glassy Sr84N16 (mass density 2.263 g cm⁻³) / ML-r²SCAN+rVV10 (remark: a learned potential made the glass) / formation energy: -0.2 eV atom⁻¹
Gd3Al5O12 in P-3m1, Br on O's site, in the growth that favours it most / ML-r²SCAN with HSE06 band edges (remark: further charges may be stable) / E_form (EF at midgap): 2.0 eV
ErCr2V4 in I4/mmm, (105) surface / an ML model of the study of adsorption in HSE06+D4 (starting from r²SCAN's structures) / energy of adsorption of CO from the D4-corrected HSE06 hybrid functional: -3.3 eV
glassy Te50Si21Ag15Sb14 / ML-r²SCAN+rVV10 (remark: a learned potential made the glass) / E-modulus: 28 GPa
Cs3CeBi3S2O6 in R-3m / ML-r²SCAN+rVV10 / estimated band gap Eg: 1.3 eV
Cr3CdS3I5 in C2/c, no. 15 / ML-r²SCAN+rVV10 / electron band mass: 1.8 mₑ
Rb2CuB in Cmcm, no. 63 / ML-DFT-r2SCAN / r2SCAN high-frequency relative permittivity: 5.6
Sn(100)–Si-terminated La2SiO5(010) interface / ML-r²SCAN+rVV10 with HSE06 band edges / electron Schottky barrier: 2.2 eV
Cs2RbGdCl6 in Fm-3m, no. 225 / ML-r²SCAN+rVV10 / hole effective mass mp*: 3 mₑ
(100) LiTmO2 surface in I4_1/amd, no. 141 / ML-DFT-r2SCAN (remark: 4f levels left out) / E_vac − E_VBM: 4.6 eV
Sr2Ni3Mg in Fmmm, no. 69 / ML-DFT-r2SCAN / estimated band gap Eg: 0.0 eV
Mo3Te2Se7F10 in P-1, no. 2 / ML-r²SCAN+rVV10 / hole effective mass mp*: 2.9 mₑ
(001) Mg14GeAl surface in P4/mmm, no. 123 / ML-RPBE / nitrogen adsorption energy calculated with the RPBE functional: -0.6 eV
Mg3TeSe2 in Cc, (010) surface / an ML model of the study of adsorption in HSE06+D4 (starting from r²SCAN+rVV10's structures) / energy of adsorption of sulfur from D4-corrected HSE06: 0.2 eV
In0.125Al0.875As0.25Sb0.75/InAs on InAs0.9375Sb0.0625(110) / ML-HSE06 with spin–orbit coupling (remark: this method failed a lab check) / ΔEv (In0.125Al0.875As0.25Sb0.75 relative to InAs): 0.2 eV
Zr3CO8 in I-42m, no. 121 / ML-DFT-PBEsol / formation energy per atom: -2.9 eV atom⁻¹